Machine-learning estimates, not calculations

| Compound | Space group | System | Method | Remark | Result |
|---|---|---|---|---|---|
| α-quartz SiO2 | - | substitutional O on the Si site immediately neighbouring a single K interstitial | estimated HSE06 | - | Fermi-level-dependent binding energy at the conduction band's bottom 1.81 eV |
| 3C-SiC | - | nearest-neighbour pair of Mg substituting for C and interstitial H | ML-estimated HSE06 | shallow levels aren't counted | thermodynamic 0/-1 level above the valence band 1.25 eV |
| rutile SnO2 | - | Cr atom at an interstitial site carrying total charge +6 | ML-predicted r2SCAN | - | rate-limiting migration barrier 1.16 eV |
| Sc2O3 | Ia-3 | Lu_int [+3], bixbyite | ML-r2SCAN | - | diffusion barrier 2.2 eV |
| monoclinic HfO2 | - | Pd interstitial [+4] | surrogate r2SCAN | - | migration barrier 3.63 eV |
| rutile GeO2 | P42/mnm | Si at a site normally held by Ge in the first coordination shell of the Sr_Ge substitutional defect | ML-HSE06 | shallow levels aren't counted | ε(+1/0) above the valence band maximum 0.51 eV |
| cubic BN | - | Nb atom at an interstitial site in charge state +1 | ML-predicted r2SCAN | - | rate-limiting migration barrier 1.98 eV |
| alpha-SnO | - | In on Sn's site next to In on Sn's site | ML-estimated HSE06 | shallow levels aren't counted | E(-1/-2) − E_VBM 0.27 eV |
| crystalline InGaZnO4, with Ga and Zn ordered in rows | - | Al_Zn-Ti_In complex | ML-estimated HSE06 | - | binding energy for E_F pinned at the conduction band's bottom -0.26 eV |
| bixbyite In2O3 | - | nearest-neighbour configuration of the Al-on-In substitution and one Y atom in place of a host In atom | ML-estimated HSE06 | - | binding energy (positive if they attract) (Al_In(0) + Y_In(0) → Al_In–Y_In(0)) 0.05 eV |
| cubic diamond (C) | - | Co interstitial next to a Mn_i interstitial | estimated HSE06 | - | fixed-charge binding energy for Co_i(+1) + Mn_i(+2) → Co_i–Mn_i(+3) -1.32 eV |
| 3C-GaP | - | Ti substituting for Ga as a nearest neighbour of C at a site normally held by Ga | surrogate HSE06 | - | binding energy when E_F lies at the conduction band's bottom 0.1 eV |